These calculated values have been blurred a little, so none is exact

monoclinic hafnium oxide, aluminum-barium pair (Al_Hf–Ba_Hf); approximate HSE (remark: the host may rearrange around Al_Hf–Ba_Hf(0); the host may rearrange around Al_Hf(+1); the host may rearrange around Ba_Hf(+1); a lower state of Ba_Hf(+1) may be missing); association energy (isolated defects minus complex) for Fermi level at the host's own trapped hole's level 1.53 eV